Approximate values from a learned model for materials that may not exist (not simulated directly):

With ML-DFT (r2SCAN), we obtain for the (110) Pb<sub>8</sub>Tm<sub>15</sub>SbO<sub>40</sub> surface in No. 8 a surface energy per unit area of 1.0 J m-2.
Calculations on the point defect Sb<sub>i</sub> in ScTiSbO<sub>6</sub> in No. 33 with ML-hybrid DFT (HSE06) (remark: further charges may be stable) yield a transition level ε(0/+) measured from the VBM of 3.9 eV.
Calculations on Rb10MoAs14O2Ru2I2 in P1 with ML-DFT (r2SCAN) yield an estimated band gap of 0.8 eV.
Calculations on the (111) Dy<sub>2</sub>Ga<sub>2</sub>In surface in No. 65 with ML-DFT (r2SCAN) yield a surface energy per unit area of 1.1 J m-2.
Calculations on Ag2TiTe3O12 in C2/m with ML-DFT (r2SCAN) yield a lattice contribution to the thermal conductivity at 300 K (directional average, single isotope per element, r2SCAN + BTE) of 2.6 W m-1 K-1.
Calculations on 3C-SiC(001) covered by VPd<sub>2</sub> with ML-r²SCAN with HSE06 band edges (remark: this method failed a lab check) yield an electron Schottky barrier of 0.6 eV.
Calculations on Cd<sub>4</sub>Cu<sub>3</sub>MoO<sub>10</sub> in No. 143 with ML-r²SCAN+U (remark: without LO-TO splitting) yield a highest phonon wavenumber at q = 0 (without LO–TO splitting) of 768 cm⁻¹.
Calculations on Y3K2N4 in P21/c with ML-DFT (r2SCAN) yield a bulk modulus B of 68 GPa.
With ML-r²SCAN+rVV10, we obtain for Sn2TeSeS2 in I4_1/acd, no. 142 a bulk modulus B of 30 GPa.
With ML-DFT (r2SCAN), we obtain for Au3Ba on amorphous ZrO2 (remark: a learned potential made the glass) an unrelaxed work of separation of 1.5 J m-2.
Calculations on Sr<sub>4</sub>Ga<sub>2</sub>HfWO<sub>12</sub> in No. 83 with ML-DFT (r2SCAN) yield an estimated band gap of 3.2 eV.
With ML-DFT (r2SCAN), we obtain for the (010) Cu<sub>3</sub>TeS<sub>2</sub> surface in No. 44 a surface energy per unit area of 0.4 J m-2.
Calculations on the (311) Nb<sub>2</sub>Mn<sub>2</sub>O<sub>7</sub> surface in No. 227 with ML-r²SCAN+U yield an ionization energy of 5.3 eV.
With ML-HSE06+SOC, we obtain for CdS0.875Te0.125/InAs0.5625P0.4375 on InP(001) (remark: this method failed a lab check) a conduction band step from the first layer to the second layer of -0.1 eV.
With ML-DFT (r2SCAN), we obtain for a dilute In solute in Au in Fm-3m a ΔH<sub>sol</sub> (elemental solute reference) of -0.6 eV.
Calculations on V<sub>N</sub> migration in Ti<sub>7</sub>WN<sub>8</sub> in No. 225 (path: the easiest) with ML-r²SCAN on a learned potential's paths yield a diffusion barrier of 3.3 eV.
Calculations on the (010) SrMgAl<sub>2</sub>Si<sub>2</sub>N<sub>6</sub> surface in No. 7 with ML-DFT (r2SCAN) yield an ionization energy of 4.4 eV.
With ML-DFT (r2SCAN), we obtain for the ZrO<sub>2</sub>/Sr<sub>3</sub>Tc interface (remark: a learned potential made the glass) an unrelaxed work of separation of 3.0 J m-2.
Calculations on Hf(0001) in contact with Sr-terminated SrHfO<sub>3</sub>(010) with ML-r²SCAN+rVV10 with HSE06 band edges yield an electron Schottky barrier of 1.2 eV.
Calculations on Fm-3m La(100) on P42/mmc PtS(101) with ML-r²SCAN+rVV10 (remark: this method failed a lab check) yield a work of separation of 3.2 J m-2.
With ML-DFT (r2SCAN), we obtain for the (110) U<sub>2</sub>Ir<sub>5</sub>AgB<sub>2</sub> surface in No. 127 a surface energy per unit area of 1.9 J m-2.
Calculations on bilayer RhS2 with ML-r²SCAN+rVV10 (remark: this method failed a lab check) yield a work of separation of 0.61 J m-2.
Calculations on Sr<sub>2</sub>AgWO<sub>6</sub> in No. 12 with ML-r²SCAN and HSE06 yield a clamped-ion dielectric permittivity ε(∞) of 5.5.
With ML-r²SCAN+rVV10, we obtain for matlockite-type PbBrF(001) deposited on cubic ZrO<sub>2</sub>(111) (remark: this method failed a lab check) a work of separation of 0.4 J m-2.